Learned estimates of DFT results:

We ran ML-r2SCAN meta-GGA on Mg<sub>4</sub>PWSO<sub>12</sub> (P-1) and found that its ε<sub>∞</sub> is 3.04.

We ran ML-r2SCAN+rVV10 on amorphous Ni68B32 oxide (remark: a learned potential made the glass) and found that its modulus of elasticity in tension is 86 GPa.

We ran ML-r2SCAN on a learned potential's paths on Se migration by the vacancy mechanism in BeSe (P63mc) (charge: -2, path: the easiest) and found that its migration energy is 2.25 eV.

When Cs<sub>2</sub>SnTe<sub>4</sub> (P-1) (calculated at 300 K) is calculated with ML-r2SCAN+rVV10, the isotopically pure κ<sub>ph</sub> is 0.286 W/m·K.

We ran ML-r2SCAN+rVV10 on platinum (111)/Ti-terminated aluminium diboride-type titanium diboride (0001) (remark: this method failed a lab check) and found that its interfacial cleavage energy is 6.21 J/m2.

When amorphous Hf55La32Si9Al4 oxynitride with 7% N is calculated with ML-r2SCAN+rVV10 (remark: a learned potential made the glass), the ΔE<sub>form</sub> is -3.53 eV per atom.

When Y₇ErGe₂₄Pd₈ (#10) is calculated with ML-r2SCAN meta-GGA, the ħω_p is 2.97 eV.

We ran ML-r2SCAN+rVV10 on SiO<sub>2</sub>/Al<sub>2</sub>O<sub>3</sub>-doped La<sub>2</sub>O<sub>3</sub> glass (7.7 mol% SiO<sub>2</sub> and 4.8 mol% Al<sub>2</sub>O<sub>3</sub>) (remark: a learned potential made the glass) and found that its ΔE<sub>form</sub> is -3.63 eV per atom.

When the (3-1-21) surface of BaHfF<sub>6</sub> (R-3) (from the bulk band edges) is calculated with ML-HSE06 hybrid DFT, the ionization potential is 10.87 eV.

We ran ML-r2SCAN+rVV10 on Ba<sub>2</sub>ScInS<sub>5</sub> (P-1) (calculated at 300 K) and found that its isotopically pure κ<sub>ph</sub> is 1.66 W/m·K.

When the pentamolybdenum trisilicide/zinc oxide (000-1) contact is calculated with ML-r2SCAN meta-GGA, the energy per unit interface area is 0.66 J/m2.

When ScSbSe<sub>3</sub> (Pnma) is calculated with ML-r2SCAN+D4, the compression modulus is 29.7 GPa.